* PtSnP (space group R-3m): ML-DFT (r2SCAN) hydrostatic bulk modulus 91 GPa
* AuInTe2 (space group No. 115): ML-r2SCAN+rVV10 hydrostatic bulk modulus 45 GPa
* Pd2Ti3 (space group No. 123): ML-DFT (r2SCAN) hydrostatic bulk modulus 151 GPa
* SSb3Ti5 (space group No. 193): ML-DFT (r2SCAN) hydrostatic bulk modulus 117 GPa
* InLu2O12Rh4Y (space group No. 26): ML-DFT (r2SCAN) hydrostatic bulk modulus 210 GPa
* FeIr6Ta (space group No. 194): ML-DFT (r2SCAN) hydrostatic bulk modulus 324 GPa
* BaPd2PtSb (space group No. 139): ML-DFT (r2SCAN) hydrostatic bulk modulus 92 GPa
* AsGe3Hf2 (space group No. 38): ML-DFT (r2SCAN) hydrostatic bulk modulus 118 GPa
* Sr2SbAg5O6 (space group P21/c): ML-DFT (r2SCAN) hydrostatic bulk modulus 82 GPa
* RhAuFeSn (space group F-43m): ML-DFT (r2SCAN) hydrostatic bulk modulus 158 GPa
* As2SbY3 (space group No. 164): ML-r2SCAN+rVV10 hydrostatic bulk modulus 79 GPa
* CCr4 (space group No. 164): ML-DFT (r2SCAN) hydrostatic bulk modulus 123 GPa
* LaO6RhSnSr (space group No. 1): ML-r2SCAN+U hydrostatic bulk modulus 176 GPa
* Eu8Si11 (space group No. 44): ML-DFT (r2SCAN) hydrostatic bulk modulus 57 GPa
* B4ScW (space group No. 10): ML-DFT (r2SCAN) hydrostatic bulk modulus 255 GPa
* Au2BaBi4 (space group No. 139): ML-DFT (r2SCAN) hydrostatic bulk modulus 53 GPa
* AsCa2Cu2P (space group No. 187): ML-DFT (r2SCAN) hydrostatic bulk modulus 71 GPa
* CuLa2Ru4Sc (space group No. 166): ML-DFT (r2SCAN) hydrostatic bulk modulus 119 GPa
* Au5Cu9In15Pd19 (space group No. 38): ML-DFT (r2SCAN) hydrostatic bulk modulus 137 GPa
* BeLa2O4 (space group No. 12): ML-r2SCAN+rVV10 hydrostatic bulk modulus 120 GPa
* Ge3HoNi (space group No. 65): ML-DFT (r2SCAN) hydrostatic bulk modulus 107 GPa
* AlMoW (space group No. 107): ML-DFT (r2SCAN) hydrostatic bulk modulus 217 GPa
* Ba2Ga4SnZn3 (space group No. 115): ML-DFT (r2SCAN) hydrostatic bulk modulus 51 GPa
* O6RhZnZr2 (space group No. 87): ML-DFT (r2SCAN) hydrostatic bulk modulus 177 GPa
* MgAl4InRu10 (space group P-3m1): ML-DFT (r2SCAN) hydrostatic bulk modulus 218 GPa
* Ca2MnPt3 (space group No. 166): ML-DFT (r2SCAN) hydrostatic bulk modulus 117 GPa
* La2MnPt4Si3 (space group No. 115): ML-DFT (r2SCAN) hydrostatic bulk modulus 143 GPa
* AgO7PdSn2 (space group No. 5): ML-DFT (r2SCAN) hydrostatic bulk modulus 144 GPa
* FeHfTi2 (space group No. 61): ML-DFT (r2SCAN) hydrostatic bulk modulus 115 GPa
* Fe6Ga2Ni (space group No. 71): ML-DFT (r2SCAN) hydrostatic bulk modulus 156 GPa
* BiCl5Ga (space group No. 15): ML-DFT (r2SCAN) hydrostatic bulk modulus 11 GPa
* LiAu2Ge (space group Fm-3m): ML-DFT (r2SCAN) hydrostatic bulk modulus 96 GPa